# Neural-network predictions for real and hypothetical materials (not calculations)

ML-r²SCAN+D3 gives amorphous Ge36Sb17Te28Se19 (remark: a learned potential made the glass) a formation energy of 0.00 eV/atom.
ML-r²SCAN+rVV10 predicts that Cmcm TiSi2(010) on Fm-3m SrCl2(111) (remark: this method failed a lab check) has a work of separation of 0.61 J/m².